Read every value below as a machine-learned estimate of what the stated method would give, not as a calculation or measurement. Some random noise has been added.

At the ML-estimated hybrid DFT (HSE06) level, the binding energy (positive if they attract) (between neutral defects) for a vacancy–S defect pair (VO–SO) in beta-gallium(III) oxide is -0.7 eV.
For a layer of Cd (0001) on a substrate of rock salt-structured CaO (110) with 2.7 boron atoms per square nanometre sandwiched between them (remark: this method failed a lab check: a work of adhesion's change between two substrates), we find the ML-estimated r²SCAN+rVV10 work of separation (relaxed, with the impurity staying on whichever surface gives the lower energy) to be 1.1 J/m2.
Based on ML-estimated hybrid DFT (HSE06), the association energy (neutral defects, energy cost of separating the pair) for a chlorine–vacancy defect pair (Cl_i–V_Al) in theta-Al2O3 is estimated at 7.0 eV.
Entry for Au (111) deposited over 8.3e14 atoms/cm² of sulfur on rhombohedral trifluoride-structured AlF$_3$ (01$\bar{1}$2) (remark: not checked against measurements): ML-estimated DFT (r2SCAN) relaxed work of separation (cost per unit area of detaching the film, with the impurity on the more favourable face) = 0.1 J/m2.
At the ML-estimated DFT (r2SCAN) level, the impurity-modified work of separation for an interface holding 2.4e14 oxygen atoms per square centimetre between NiAl (110) and β-YF3-structured YF$_3$ (010) (remark: not checked against measurements) is 0.46 J/m2.
What does ML-estimated hybrid DFT (HSE06) give for the E_bind (neutral pair from neutral constituents, energy cost of separating the pair) of a Ga–Ni defect pair (GaSi–NiSi) in zinc-blende Si0.5Ge0.5 (ordered alloy)? about 0.17 eV.
The ML-estimated hybrid DFT (HSE06) data give the binding energy (positive if they attract) (between neutral defects) for a bromine–silver defect pair (Br_C–Ag_i) in cubic diamond (carbon) as 2.1 eV.
For an interface holding 8.3 boron atoms per square nanometre between RuAl (110) and rock salt-structured VC (110) (remark: this method has passed no lab check, and failed one on pairs that react), the ML-estimated r²SCAN+rVV10 impurity-modified work of separation is 3.8 J/m2.
Property: bulk-to-interface transfer energy (dopant energy at the best interface site minus that in the semiconductor); system: an extra oxygen atom between lattice sites at the interface between a-TiO$_2$ and Ge (001) (remark: an idealized interface; a learned potential made the glass); ML-estimated DFT (r2SCAN) value: -1.3 eV.
